Estimates, from a fitted model

For each compound: ML-estimated cell parameter a [Å]; ML-estimated bulk modulus B [GPa]; ML-estimated volume per atom [Å³]; ML-estimated melting point [kelvins]
CaFe4B [P6/mmm] 5.621 122 13.27 1500
EuSc2S4 [I-43d] 9.70 80 21.1 1830
FePd₀.₀₃Pt₀.₉₇ [P4/mmm] 2.800 217 13.73 1818
KZn₂ [P6₃/mmc] 6.45 22.1 25.9 617
Tb₀.₇Sc₀.₃AuIn₅ [P4/mmm] 4.712 67 23.3 1002
SrTi₄(CoO₄)₃ [Im3̄] 6.43 200 10.43 1810
MoTe₀.₀₉Se₁.₉₁ [P6₃/mmc] 3.295 47.1 20.3 1513
Sr₃Ge₂Cl₄O₅ [I4/mmm] 7.29 52 18.98 1278
KAlS₂ [R3m] 8.82 25.8 25.3 1237
CeCu2.2Si0.2Ge1.8 [I4/mmm] 4.190 99 17.34 1497
Y0.7Au0.15Li0.135Se0.015B2 [P6/mmm] 6.167 156 11.35 2346
LiNbB₂ [P3̄m1] 3.449 128 10.73 2197
TlLaSe₂ [R3̄m] 4.396 35.9 31.4 1472
Ru₂₃As₆ [Fm3̄m] 7.56 250 14.06 1768
InSi₂Tb₂ [P4/mbm] 7.03 80 21.5 1648
Zn₄N₆O₁₉ [P3] 7.55 29.1 12.06 587
Ho2Ru3Si4 [P41212] 8.37 159 16.04 2010
Y2Pb2O7 [Fd-3m] 10.70 164 13.57 1846
LaSiPd₃ [Pm3̄m] 4.515 111 17.98 1497
Co3PdIr [Pm-3m] 3.128 213 12.60 1631
Y₃W₁₀Mg₃B₂ [P6/mmm] 8.54 168 17.33 1957
NiGeB₂ [R3̄m] 3.409 181 9.94 1267
Gd(SnLi)2 [I4/mmm] 4.477 46.8 22.4 1302
Cd(GeN)₂ [Pn3̄m] 5.442 84 15.58 1116